Estimated by a model fitted to DFT

When a nearest-neighbor Cd_In–Si_P pair in InP (indium(III) phosphide) is calculated with ML-predicted HSE06 hybrid DFT, the binding energy (positive if they attract) (Cd_In(-1) + Si_P(-1) + h⁺ → Cd_In–Si_P(-1)) is 0.06 eV.
We ran surrogate HSE06 hybrid DFT on a nearest-neighbor P_Hf–V_O pair in monoclinic HfZrO4 (hafnium zirconate) [Pc] (ordered alloy phase) and found that its binding energy (positive if they attract) (P_Hf(+1) + v_O(+2) → P_Hf–v_O(+3)) is 0.9 eV.
We ran ML-estimated HSE06 hybrid DFT on interstitial K next to interstitial Li in β-Ga2O3 [C2/m] and found that its binding energy (positive if they attract) (between neutral defects) is -0.19 eV.
When a nearest-neighbor Mg_Hf–O_i pair in monoclinic hafnium dioxide is calculated with ML-HSE06 hybrid DFT, the binding energy (positive if they attract) (Mg_Hf(-2) + O_i(0) → Mg_Hf–O_i(-2)) is 0.6 eV.